# Learned estimates of DFT results (not first-principles results)

Formula	Symmetry	System	Method	Remark	Result
Hf3Si2 on 3C-SiC(110)	-	-	ML-r2SCAN with HSE06 band edges	this method failed a lab check	electron Schottky barrier 0.5 eV
AlN/InₓGa₁₋ₓN (x = 0.375) heterojunction, coherently strained to (0001)-oriented In₀.₀₆₂₅Ga₀.₉₃₇₅N	-	-	ML-HSE06 + spin-orbit coupling	this method failed a lab check	conduction-band edge of In₀.₃₇₅Ga₀.₆₂₅N above that of AlN -1.6 eV
TaW₂S	#129	-	ML-r²SCAN	-	shear modulus G 64 GPa
KAgCoBr₄	#82	-	ML-r2SCAN+rVV10	-	m_h 4 m₀
Cs₂Na₂GeO₄(101) surface	#2	-	ML-r2SCAN+rVV10	-	surface energy 0.5 J/m2
LiZrON	#59	neutral oxygen-site vacancy (V_O), O-rich	ML-r²SCAN	-	formation enthalpy 6.5 eV
Rb₃HgZn₂F₉	#164	-	ML-r²SCAN	-	CBM effective mass 0.5 m₀
CaAl11Co7Pt	I-4m2	-	ML-r²SCAN	-	intraband plasma frequency 2.6 eV
C₂Nb(211) surface	#140	-	an ML model of the study of adsorption in HSE06+D4 (starting from r2SCAN's structures)	-	E_ads(H) from HSE06+D4 -0.8 eV
amorphous gallium barium oxide (Ba/(Ga+Ba) = 0.07)	-	-	ML-r2SCAN+rVV10	a learned potential made the glass	density (d) 5.2 g cm⁻³
Y₂ZrV₆Ga₂O₂₂	#40	-	ML-r²SCAN	-	m_h 14 m₀
KₓAg₁₋ₓSbO₃ (x = 0.5)/SrGeO₃ heterojunction, coherently strained to (001)-oriented GdScO₃	-	-	an ML model of a dielectric-dependent hybrid + spin-orbit coupling	this method failed a lab check	valence-band edge of K₀.₅Ag₀.₅SbO₃ above that of SrGeO₃ 0.3 eV
Cu(001) on InTaO4(−111) (wolframite structure)	-	-	ML-r2SCAN+rVV10	this method failed a lab check	W_sep 1.3 J/m2
HfGeTe4	Cmc21	-	ML-r2SCAN and r2SCAN+rVV10	-	ε_s 17
Ru(0001)/ZrO2-terminated BaZrO₃(001) interface	-	-	ML-r2SCAN+rVV10 with HSE06 band edges	-	electron Schottky barrier 1.8 eV
FeNi3 on ZnO(0001)	-	-	ML-r2SCAN with HSE06 band edges	this method failed a lab check	electron Schottky barrier 0.5 eV
ML SnS₂ supported on Rh(111)	-	-	ML-r2SCAN+rVV10 with HSE06 band edges	this method failed a lab check	electron Schottky barrier 0.4 eV
413 MAX phase AlTi₄N₃(0001) covered by monoclinic NbSe₃(001)	-	-	ML-r2SCAN+rVV10	this method failed a lab check	W_sep 3.2 J/m2
VSb₃O₇	#2	-	ML-r²SCAN	-	high-frequency dielectric constant ε_∞ (r2SCAN) 4.7
Ti4Os3Be	Im-3m	neutral Os vacancy, Os-rich	ML-r²SCAN	-	formation enthalpy 2.4 eV
Sr₄CaNi₄Pb₃(111) surface	#1	-	ML-r²SCAN	-	WF 2.7 eV
Ta₄O₇F₅	#12	-	ML-HSE06	-	estimated band gap 0.0 eV
CaPdZn₄Al₄Ge₄	#164	-	ML-r²SCAN	-	ρ(300 K) 22 μΩ cm
CaZnSi(011) surface	#3	-	ML-r2SCAN+rVV10	-	WF 3.2 eV
Sr₂CdAsP	#36	-	ML-r2SCAN+rVV10	-	m_h 0.5 m₀
CdNaF6	R-3	at 300 K	ML-r2SCAN+U	-	lattice thermal conductivity without isotope scattering 1.5 W/(m K)
a-Al–Sn–Se–S (45 at.% Al, 7 at.% Sn, 33 at.% Se and 15 at.% S)	-	-	ML-r2SCAN+rVV10	a learned potential made the glass	formation energy per atom (E_form) -0.8 eV/atom
GaN(0001)/TiNi₂Ga interface	-	-	ML-r²SCAN	-	specific interface energy γ_i 1.4 J/m2
Hg₂H₁₅C₇IO₅	#4	-	ML-HSE06	-	estimated band gap 4.1 eV
amorphous SiO₂/HfO₂ stack with an oxide layer whose cations are 75% calcium and 25% barium	-	-	ML-r²SCAN	a learned potential made the glass; this method failed a lab check; the HfO2 is largely crystalline	threshold-voltage change (ΔV_TH) -1.05 V
PdSi₄I₄	#1	-	ML-HSE06	-	high-frequency relative permittivity 7.5
B₈Au₇In₃(010) surface	#65	-	ML-r2SCAN+rVV10	-	WF 4.6 eV